README: all listed values are machine-learned estimates of what the stated method would give and should not be cited as calculations or measurements. Some random noise has been added.

For a single Fe interstitial at the junction of Bi and Ge(111) (remark: an idealized interface), the estimated r2SCAN segregation energy per atom (most stable interface position minus a position inside the semiconductor) is -1.2 eV.
Estimated r2SCAN puts the interfacial segregation energy (energy at the preferred interface site, taking the semiconductor interior as zero) for one Mo atom in an interstitial position at the interface between TaGe2 (CrSi2 type) and Ge(111) (remark: an idealized interface) at about -4.3 eV.
For the segregation energy (minimum dopant energy over interface sites minus its energy within the semiconductor) of a single Si atom replacing Ge where Hf meets Ge(001) (remark: an idealized interface), estimated r2SCAN yields about 0.08 eV.
The estimated r2SCAN functional places the minimum segregation energy (interface minus semiconductor interior, at the most favourable site) for interstitial Co at the buried interface of Lu (hcp)-covered Si(111) (remark: an idealized interface) at about -2.8 eV.
What does estimated r2SCAN give for the energy of segregation (dopant at the optimal interface site minus dopant in the semiconductor) of substitutional Al at an interface site in the amorphous La0.9Ga0.1O1.5/SiGe(001) stack (remark: an idealized interface; a learned potential made the glass)? -0.6 eV.
For reference, the estimated r2SCAN segregation energy (negative when the best interface site is more stable than a site inside the semiconductor) for a substitutional Bi atom at the interface that Ge(111) forms with Pd2Ge (remark: an idealized interface) is -1.26 eV.
Estimated r2SCAN puts the bulk-to-interface segregation energy for a substitutional C atom at the buried interface of PtZn (relaxed from COD 1522602)-covered SiGe(110) (remark: an idealized interface) at -0.74 eV.
